Neural-network predictions for real and hypothetical materials

| formula | symmetry | case | functional | result |
|---|---|---|---|---|
| MgAg2RuPt2 | Cmcm | - | ML-r2SCAN meta-GGA | spin polarization at the Fermi level -1 % |
| IrFe3 | P-3m1, #164 | - | ML-r2SCAN meta-GGA | imaginary dielectric function ε_2(633 nm) 22.0 |
| Li2B2TeS3 | C2, #5 | - | ML-r2SCAN meta-GGA | elastic stiffness constant C11 108 GPa |
| In2TiN | R-3m, #166 | - | ML-r2SCAN meta-GGA | elastic stiffness constant C13 53 GPa |
| TlNbVO5 | C2/c | - | ML-r2SCAN meta-GGA | magnetization 0.068 T |
| TiMn2Ga4Si9C2 | P3m1, #156 | - | ML-r2SCAN meta-GGA | net spin moment 0.001 Bohr magnetons per atom |
| NiPtO3 | Pna2_1, #33 | - | ML-r²SCAN+U and PBEsol+U | maximum IR mode intensity 354 km/mol |
| MgAgIn | P-62m, #189 | - | ML-r2SCAN meta-GGA | Fermi-level density of states 0.291 per eV per atom |
| YMg4Mn4TlO2 | Pmma, #51 | - | ML-r2SCAN meta-GGA | Q_LSP (−ε′/ε″) at 633 nm 0.12 |
| Ag6Se2F | C2/m, #12 | - | ML-r2SCAN meta-GGA | smallest principal Drude plasma energy ħω_p 1.21 eV |
| Ba8Sc12InGe3 | Pmm2, #25 | - | ML-r2SCAN meta-GGA | unscreened intraband plasma energy 1.24 eV |
| Ga2FeCu4Se3 | C2/m | - | ML-r2SCAN meta-GGA | bandwidth of hyperbolic dispersion 0.000 eV |
| La3ZnP2N6 | P-3m1, #164 | - | ML-r2SCAN meta-GGA | solar energy absorption of an opaque layer 76.3 % |
| ZrTiSi2O8 | I-4m2, #119 | - | ML-r²SCAN+SOC | electronic band gap at the r2SCAN+SOC level 3.01 eV |
| GdHBrF | R-3m, #166 | (10-14) face | ML-r2SCAN meta-GGA | energy of occupied surface states above the valence band maximum 0.243 eV |
| Ni6V2O5(ZnO4)2 | C2/c, #15 | - | ML-r2SCAN meta-GGA | vibrational Helmholtz energy A_vib at 298 K 43 meV/atom |